Approximate values: calculated results with some random noise added.

With approximate DFT-r2SCAN, the segregation energy at the deepest site for the Mg impurity in Pd at T = 650 K is about -0.26 eV.
For the Si0.75Ge0.25/Si(110) heterostructure with an interfacial Ge or Si atom replaced by Tl (impurity sheet density 1.19×10¹⁴ cm⁻²) (remark: the alloy is an ordered stand-in), the approximate DFT-r2SCAN segregation energy (from the interior of Si) is about -0.05 eV.
Note that the approximate DFT-HSE06 transition level above valence band (+1/0) for Al on C's site next to B on C's site in C (Fd-3m) is -0.3 eV.
With exchange and correlation described by approximate DFT-r2SCAN, the energy relative to the main interface site (in place of Ge, in the second atomic layer of Si0.5Ge0.5) for substitutional As on Ge or Si sites at the Si0.5Ge0.5/Ge(001) interface (impurity sheet density 1.55×10¹⁴ cm⁻²) (remark: the alloy is an ordered stand-in) is 0.03 eV.
Note that the approximate DFT-r2SCAN transition level above valence band (0/-1) for Pd_Si in diamond cubic Si is 0.30 eV.
What does approximate DFT-HSE06 give for the binding energy (positive if they attract) (C_S(0) + v_W(-1) → C_S–v_W(-1)) of C on S's site next to a vacancy of W in 2H-WS2 (P63/mmc)? 0.8 eV.
The approximate DFT-HSE06 value of the metastable transition level below conduction band (+1/0) for the V_O–V_Ga pair in InGaZnO4 (P2/m, atomically ordered alloy) is about 2.4 eV.
For O migration by the interstitial mechanism in AlN (P63mc, wurtzite, charge -2), the migration barrier (within the (0 0 1) plane) expected from approximate DFT-HSE06 is 1.82 eV.
In approximate DFT-r2SCAN, the segregation energy (from the interior of Ge) associated with H in an interfacial interstitial site of the Ge-on-Si(001) heterostructure (impurity sheet density 1.69×10¹⁴ cm⁻²) is -0.3 eV.
The approximate DFT-HSE06 shift of the band offsets (In0.5Al0.5P less In0.5Ga0.5P) for oxygen occupying the phosphorus site at the boundary between the In0.5Al0.5P layer and the underlying In0.5Ga0.5P(001) (impurity sheet density 1.55×10¹⁴ cm⁻²) is about 0.0 eV.
